ML-r2SCAN predicts that MoSe₄Te in No. 9 has a largest longitudinal d of 33.3 pC/N.